Surrogate-model predictions

rhombohedral NaYS2 (0001)/tetragonal Ca4As2O (101) interface / ML-estimated r2SCAN+rVV10 / work of separation W_sep: 0.88 J m⁻²
cubic Nb (110)/hexagonal PdTe (10-10) interface / ML-estimated r2SCAN+rVV10 / work of separation W_sep: 3.06 J m⁻²
tetragonal NbPd3 (112)/tetragonal MnAl (201) interface / ML-estimated r2SCAN+rVV10 / work of separation W_sep: 3.57 J m⁻²
Ga (010) deposited on HfGeO4 (112) / ML-estimated r2SCAN+rVV10 (remark: this method failed a lab check: a work of adhesion's change between two substrates) / work of separation W_sep: 1.37 J m⁻²
cubic SrO (100)/tetragonal Bi2O2Te (101) interface / ML-estimated r2SCAN+rVV10 / work of separation W_sep: 0.79 J m⁻²
orthorhombic NiB (010)/hexagonal Zn (0001) interface / ML-estimated r2SCAN+rVV10 / work of separation W_sep: 2.11 J m⁻²
cubic Cu15Si4 (100)/cubic SrTe (100) interface / ML-estimated r2SCAN+rVV10 (remark: this method failed a lab check: work of separation) / work of separation W_sep: 1.01 J m⁻²
monoclinic Nb2Se (100)/monoclinic ZnV2O6 (10-1) interface / ML-estimated r2SCAN+rVV10 (remark: this method failed a lab check: work of separation) / work of separation W_sep: 2.35 J m⁻²